ML-r²SCAN gives a neutral aluminum vacancy (V_{Al}) in Sc2AlZr2N3 (P63/mmc) (Al-rich) a formation energy of 2.75 eV.
ML-r²SCAN predicts that a neutral La vacancy in La2Pt2Si (Immm) (La-rich) has a formation energy of 2.79 eV.
ML-r²SCAN predicts that a neutral Pd vacancy in Ti3Pd2Zn2 (R-3m) (Pd-rich) has a formation energy of 2.24 eV.
ML-HSE06+D3 predicts that a neutral selenium vacancy (V_{Se}) in BaNi3Se4 (P21/m) (Se-rich) has a formation energy of 2.13 eV.
ML-r2SCAN+U gives a neutral O vacancy in CsBi(CO3)2 (P21) (O-rich) a formation energy of 3.78 eV.
ML-r²SCAN gives a neutral sulfur vacancy (V_{S}) in MgZr2S5 (Cmcm) (S-rich) a formation energy of 3.56 eV.
ML-r2SCAN+rVV10 gives a neutral bromine vacancy (V_{Br}) in Hg2MnBr6 (P-31m) (Br-rich) a formation energy of 2.17 eV.
ML-r²SCAN gives a neutral osmium vacancy (V_{Os}) in RhOs9Al8 (P2/c) (Os-rich) a formation energy of 0.79 eV.
ML-r²SCAN gives a neutral Hg vacancy in TiRuHg (F-43m) (Hg-rich) a formation energy of 0.80 eV.
ML-r²SCAN predicts that a neutral N vacancy in AlP6N11 (C2/m) (N-rich) has a formation energy of 2.73 eV.
ML-r²SCAN gives a neutral nickel vacancy (Vac_{Ni}) in VNi2 (Immm) (Ni-rich) a formation energy of 2.15 eV.
ML-r²SCAN gives a neutral Si vacancy in Ca2YRh4Si4 (Immm) (Si-rich) a formation energy of 2.93 eV.